formula; theory; remark; n-type Schottky barrier height [eV]
Ca2N contact to HfSe2 monolayer; ML-r2SCAN+rVV10 with HSE06 band edges; this method failed a lab check; 0.07
Al(110) contact to SnO monolayer; ML-r2SCAN+rVV10 with HSE06 band edges; this method failed a lab check; 1.63
Ir(100) contact to TiS3 monolayer; ML-r2SCAN+rVV10 with HSE06 band edges; this method failed a lab check; 0.07
Ni(100) contact to ZrSe2 monolayer; ML-r2SCAN+rVV10 with HSE06 band edges; this method failed a lab check; 0.32
NbSe2 contact to MoSSe monolayer (Se side down); ML-r2SCAN+rVV10 with HSE06 band edges; this method failed a lab check; 1.73
monolayer MoS2 on Ti(0001); ML-r2SCAN+rVV10 with HSE06 band edges; this method failed a lab check; 0.88
monolayer BiOCl on Al(111); ML-r2SCAN+rVV10 with HSE06 band edges; this method failed a lab check; -0.27
Ru(10-10) contact to PtSe2 monolayer; ML-r2SCAN+rVV10 with HSE06 band edges; this method failed a lab check; 1.32
W(100) contact to PdSe2 monolayer; ML-r2SCAN+rVV10 with HSE06 band edges; this method failed a lab check; 1.27
TiSe2 contact to MoTe2 monolayer; ML-r2SCAN+rVV10 with HSE06 band edges; this method failed a lab check; 1.38
RhTe2 contact to MoSSe monolayer (Se side down); ML-r2SCAN+rVV10 with HSE06 band edges; this method failed a lab check; 1.19
Au(110) contact to WSe2 monolayer; ML-r2SCAN+rVV10 with HSE06 band edges; this method failed a lab check; 0.72
TiS2 contact to Bi2Te3 monolayer; ML-r2SCAN+rVV10 with HSE06 band edges; this method failed a lab check; 0.45
Ti(0001) contact to PtSe2 monolayer; ML-r2SCAN+rVV10 with HSE06 band edges; this method failed a lab check; 1.52
Ag(110) contact to GaSe monolayer; ML-r2SCAN+rVV10 with HSE06 band edges; this method failed a lab check; 0.53
monolayer α-In2Se3 (tetrahedral In down) on Ag(100); ML-r2SCAN+rVV10 with HSE06 band edges; this method failed a lab check; 0.12
monolayer SnS2 on MoSi2(110); ML-r2SCAN+rVV10 with HSE06 band edges; this method failed a lab check; 0.32
CoSi2(111) contact to BiOCl monolayer; ML-r2SCAN+rVV10 with HSE06 band edges; this method failed a lab check; 0.24
monolayer GeS on Pd(110); ML-r2SCAN+rVV10 with HSE06 band edges; this method failed a lab check; 1.14
RuO2(110) contact to BiOBr monolayer; ML-r2SCAN+rVV10 with HSE06 band edges; this method failed a lab check; 0.31
monolayer WS2 on In(101); ML-r2SCAN+rVV10 with HSE06 band edges; this method failed a lab check; 0.35
TaSe2 contact to MoTe2 monolayer; ML-r2SCAN+rVV10 with HSE06 band edges; this method failed a lab check; 1.37
Re(0001) contact to antimonene monolayer; ML-r2SCAN+rVV10 with HSE06 band edges; this method failed a lab check; 0.76
monolayer HfS2 on Ir(110); ML-r2SCAN+rVV10 with HSE06 band edges; this method failed a lab check; 0.60
Zn(10-10) contact to HfSe2 monolayer; ML-r2SCAN+rVV10 with HSE06 band edges; this method failed a lab check; 0.24
W(111) contact to GaTe monolayer; ML-r2SCAN+rVV10 with HSE06 band edges; this method failed a lab check; 1.11
Ru(10-11) contact to antimonene monolayer; ML-r2SCAN+rVV10 with HSE06 band edges; this method failed a lab check; 0.95
monolayer PtS2 on Sn(101); ML-r2SCAN+rVV10 with HSE06 band edges; this method failed a lab check; 0.78
monolayer BiOI on VSe2; ML-r2SCAN+rVV10 with HSE06 band edges; this method failed a lab check; 0.38
monolayer MoSi2N4 on RuAl(110); ML-r2SCAN+rVV10 with HSE06 band edges; this method failed a lab check; 0.62
Co(10-10) contact to Sb2Te3 monolayer; ML-r2SCAN+rVV10 with HSE06 band edges; this method failed a lab check; -0.26
monolayer PbI2 on 1T-TaSe2; ML-r2SCAN+rVV10 with HSE06 band edges; this method failed a lab check; 0.73